Surrogate-model predictions

Task: estimate the estimated r2SCAN+rVV10 result for Ce(111) on TaN-ended Ta<sub>2</sub>N(−12−11) (remark: this method has passed no lab check, and failed one on pairs that react).
Answer: interfacial cleavage energy 3.11 J m⁻²

Q: What does estimated r2SCAN+rVV10 give for the hexagonal CrSb(10-10)/monoclinic Nb<sub>2</sub>Se<sub>3</sub>(10-1) interface?
A: The work of separation (WoS) is 0.44 J m⁻².

Q: What does estimated r2SCAN+rVV10 give for the trigonal SrMg<sub>2</sub>N<sub>2</sub>(0001)/c-BN(100) interface?
A: The work of separation (WoS) is 2.73 J m⁻².

Task: estimate the estimated r2SCAN+rVV10 result for P-62m TaN(10-10) on P21/c Ba2TiO4(010) (remark: this method failed a lab check: work of separation).
Answer: work of separation (WoS) 1.79 J m⁻²

Task: estimate the estimated r2SCAN+rVV10 result for the X<sub>1</sub>-La<sub>2</sub>SiO<sub>5</sub>(100)/HfO<sub>2</sub>(010) [Pbca] interface.
Answer: work of separation (WoS) 1.79 J m⁻²

Q: What does estimated r2SCAN+rVV10 give for the tetragonal Fe<sub>2</sub>B(001)/tetragonal Ta<sub>2</sub>Ni(101) interface?
A: The work of separation (WoS) is 5 J m⁻².

Q: What does estimated r2SCAN+rVV10 give for the cubic ScNiBi(110)/hexagonal BN(0001) interface?
A: The work of separation (WoS) is 0.36 J m⁻².

Q: What does estimated r2SCAN+rVV10 give for Ag(111) on CaCO<sub>3</sub>(10−14) (remark: this method failed a lab check: a work of adhesion's change between two substrates)?
A: The interfacial cleavage energy is 0.53 J m⁻².

Task: estimate the estimated r2SCAN+rVV10 result for the orthorhombic Pd<sub>2</sub>B(010)/tetragonal NbAs(001) interface.
Answer: work of separation (WoS) 3.49 J m⁻²

Q: What does estimated r2SCAN+rVV10 give for P63cm YInO3(10-10) on Pnnm CaCl2(100)?
A: The work of separation (WoS) is 0.66 J m⁻².

Task: estimate the estimated r2SCAN+rVV10 result for the tetragonal FePd(101)/cubic Cu<sub>3</sub>Au(111) interface.
Answer: work of separation (WoS) 3.4 J m⁻²

Q: What does estimated r2SCAN+rVV10 give for the fcc Al(110)/hexagonal Hf<sub>5</sub>Ge<sub>3</sub>(10-11) interface?
A: The work of separation (WoS) is 2.79 J m⁻².

Q: What does estimated r2SCAN+rVV10 give for Pnma Ni2Ge(101) on I4/mcm TiSb2(110)?
A: The work of separation (WoS) is 2.48 J m⁻².

Q: What does estimated r2SCAN+rVV10 give for the hexagonal Sr(0001)/β-Mo<sub>2</sub>N(001) interface?
A: The work of separation (WoS) is 1.78 J m⁻².

Task: estimate the estimated r2SCAN+rVV10 result for P213 RhSi(100) on Pnma Ca2Ge(100) (remark: this method failed a lab check: work of separation).
Answer: work of separation (WoS) 1.83 J m⁻²

Task: estimate the estimated r2SCAN+rVV10 result for the orthorhombic W<sub>2</sub>C(010)/bcc Ta(110) interface.
Answer: work of separation (WoS) 5.73 J m⁻²

Task: estimate the estimated r2SCAN+rVV10 result for Pm-3m Ba3SnO(110) on P42/mnm RuO2(100).
Answer: work of separation (WoS) 1.9 J m⁻²

Q: What does estimated r2SCAN+rVV10 give for P63/mmc NiAs(10-11) on P63/mmc AlTi4N3(0001)?
A: The work of separation (WoS) is 4.55 J m⁻².

Q: What does estimated r2SCAN+rVV10 give for the monoclinic Cu<sub>2</sub>GeS<sub>3</sub>(010)/rhombohedral SnSb<sub>2</sub>Te<sub>4</sub>(0001) interface?
A: The work of separation (WoS) is 0.31 J m⁻².

Q: What does estimated r2SCAN+rVV10 give for the monoclinic Ir<sub>4</sub>Si<sub>5</sub>(001)/orthorhombic MoP<sub>2</sub>(010) interface?
A: The work of separation (WoS) is 2.3 J m⁻².

Q: What does estimated r2SCAN+rVV10 give for the bcc Na(100)/TiSi<sub>2</sub>(001) [Fddd] interface?
A: The work of separation (WoS) is 0.83 J m⁻².

Task: estimate the estimated r2SCAN+rVV10 result for the hexagonal GaN(10-10)/tetragonal Cu2ZnGeS4(001) interface.
Answer: work of separation (WoS) 0.88 J m⁻²

Task: estimate the estimated r2SCAN+rVV10 result for Fm-3m Rh(111) on P63/mmc BaAgSb(10-10) (remark: this method failed a lab check: work of separation).
Answer: work of separation (WoS) 1.69 J m⁻²

Q: What does estimated r2SCAN+rVV10 give for the fcc Ni(100)/rock-salt NaH(100) interface (remark: this method failed a lab check: work of separation)?
A: The work of separation (WoS) is 1.51 J m⁻².

Q: What does estimated r2SCAN+rVV10 give for the cubic LiCl(100)/cubic BaO(100) interface?
A: The work of separation (WoS) is 0.36 J m⁻².

Task: estimate the estimated r2SCAN+rVV10 result for Cmcm TaB(010) on Pnma LaLuO3(100) (remark: this method failed a lab check: work of separation).
Answer: work of separation (WoS) 2.77 J m⁻²

Task: estimate the estimated r2SCAN+rVV10 result for the orthorhombic ScGe(010)/cubic ScB<sub>12</sub>(110) interface.
Answer: work of separation (WoS) 2.93 J m⁻²

Task: estimate the estimated r2SCAN+rVV10 result for the cubic LiCl(100)/cubic AlAs(100) interface.
Answer: work of separation (WoS) 0.33 J m⁻²

Task: estimate the estimated r2SCAN+rVV10 result for the hexagonal Ta<sub>2</sub>AlC(0001)/hexagonal LaZn<sub>5</sub>(0001) interface.
Answer: work of separation (WoS) 4.31 J m⁻²

Q: What does estimated r2SCAN+rVV10 give for Pm-3m TbZn(110) on P63/mmc Ti2AlC(0001)?
A: The work of separation (WoS) is 3.14 J m⁻².

Task: estimate the estimated r2SCAN+rVV10 result for Pm-3m TiIr3(100) on Cmcm MgTi2O5(001) (remark: this method failed a lab check: work of separation).
Answer: work of separation (WoS) 2.06 J m⁻²

Q: What does estimated r2SCAN+rVV10 give for the bcc Nb(110)/MAX-phase Ti<sub>2</sub>GaN(10-10) interface?
A: The work of separation (WoS) is 2.28 J m⁻².